Machine-learning estimates, not calculations

We ran ML-estimated r2SCAN+rVV10 on a film of HgCdTe<sub>2</sub>(100) [zincblende (110)] on MgPdF<sub>6</sub>(01-12) and found that its ideal work of separation (W<sub>sep</sub>) is 0.56 J/m^2. When a film of BaZnF<sub>4</sub>(010) on SrH<sub>2</sub>(001) is calculated with ML-estimated r2SCAN+rVV10, the ideal work of separation (W<sub>sep</sub>) is 0.56 J/m^2. When Pm-3m SrMg(110) on Fd-3m Ti2C(100) is calculated with ML-estimated r2SCAN+rVV10, the ideal work of separation (W<sub>sep</sub>) is 1.81 J/m^2. When a film of Hf(10-10) on SrSb<sub>2</sub>O<sub>6</sub>(10-11) is calculated with ML-estimated r2SCAN+rVV10 (remark: this method failed a lab check: work of separation), the ideal work of separation (W<sub>sep</sub>) is 4.22 J/m^2.